Learned estimates of DFT results for real and hypothetical materials

* silver cadmium gallium selenide AgCd₂GaSe₄ [I-42m, No. 121], N_Se center: ML-r²SCAN+rVV10 with HSE06 band edges (remark: further charges may be stable) charge-state transition level (−1/0) referenced to the VBM 0.2 eV
* rhodium arsenide Rh₇As₄ [P-31m, No. 162]: ML-DFT-r2SCAN predicted band gap 0.0 eV
* P4₂/mcm AgTaF₆(001) with an I4/mmm BaO₂(001) overlayer: ML-r²SCAN+rVV10 with HSE06 band edges valence-band edge of BaO₂ above that of AgTaF₆ 2.1 eV
* Au host with Ru solute at T = 900 K: ML-DFT-r2SCAN free energy of solute segregation to grain boundaries -0.1 eV
* C₁₆H₁₁OF [P1, No. 1]: ML-r²SCAN+rVV10 bulk elastic modulus 12 GPa
* Zn-V-Pt compound ZnVPt₆ [P4/mmm, No. 123], neutral v_V center, V-rich limit: ML-DFT-r2SCAN defect formation enthalpy ΔH_f 2.8 eV
* VB–Si(001) interface: ML-r²SCAN with HSE06 band edges (remark: this method failed a lab check) n-type Schottky barrier 0.5 eV
* Ti-Cr-Rh compound Ti₃CrRh₂ [P4/mmm, No. 123], rhodium–titanium anti-site defect pair, charge: 0: ML-DFT-r2SCAN antisite pair formation energy (nearby sites) 1.5 eV
* MgThTi3O9 [R-3]: ML-DFT-r2SCAN ΔH_f -3.5 eV per atom
* amorphous Se₄₂Si₂₀Te₃₈: ML-r²SCAN with HSE06's shift (remark: a learned potential made the glass; this method failed a lab check) predicted Tauc optical gap 1.1 eV
* NaLi₂AsO₄ [Pmn2₁, No. 31], (010) surface: ML-DFT-r2SCAN VBM depth below vacuum 6.5 eV
* amorphous Sb58Al33Mg9 oxynitride with 40% N: ML-DFT-r2SCAN (remark: a learned potential made the glass) predicted energy gap including band tails 2.1 eV
* Sr-Pd-In compound SrPd₄In₆ [P-6m2, No. 187]: ML-DFT-r2SCAN shear modulus G 28 GPa
* amorphous Zr₀.₇₈Y₀.₁₃Si₀.₀₉O₁.₉₃₅: ML-r²SCAN with HSE06's shift (remark: a learned potential made the glass; this method failed a lab check) predicted Tauc optical gap 5.2 eV
* ScMo₃BC₃ [P-6m2, No. 187]: ML-DFT-r2SCAN shear modulus G 175 GPa
* SrThP2S8 [P42/mbc]: ML-r²SCAN and r²SCAN+rVV10 ε_s 9
* Ge/In0.25Al0.75As on Si0.84375Ge0.15625(001): ML-HSE06+SOC (remark: this method failed a lab check) valence-band edge of Ge above that of In₀.₂₅Al₀.₇₅As 0.9 eV
* In₀.₃₇₅Al₀.₂₅Ga₀.₃₇₅N/In₀.₀₆₂₅Al₀.₆₂₅Ga₀.₃₁₂₅N heterojunction, pseudomorphic on In₀.₁₈₇₅Ga₀.₈₁₂₅N(0001): ML-HSE06+SOC (remark: this method failed a lab check) valence-band edge of In₀.₃₇₅Al₀.₂₅Ga₀.₃₇₅N above that of In₀.₀₆₂₅Al₀.₆₂₅Ga₀.₃₁₂₅N 0.3 eV
* amorphous Ge₁₅S₆₇Sb₁₈: ML-r²SCAN+D3 (remark: a learned potential made the glass) form. energy -0.2 eV per atom
* Mg3BeS4 [P-43m], Mg migration by the interstitial mechanism, charge: 2, path: the easiest: ML-HSE06 on a learned potential's paths migration energy ΔE_m 0.9 eV
* gold indium selenide AuIn₅Se₈ [F-43m, No. 216], (110) surface: ML-DFT-r2SCAN r²SCAN adsorption energy of O 1.8 eV
* Ca₂AcGd₃Be₂O₁₀ [Pna2₁, No. 33], Oᵢ center: ML-r²SCAN with HSE06 band edges (remark: further charges may be stable) charge-state transition level (0/+1) referenced to the VBM 0.7 eV
* double-layer CoTe: ML-r²SCAN+rVV10 (remark: this method failed a lab check) W_sep 0.37 J/m²
* potassium sodium arsenide KNa₂As [Fm-3m, No. 225], V_K center: ML-DD-RSH-CAM (remark: further charges may be stable) charge-state transition level (−1/0) referenced to the VBM 0.2 eV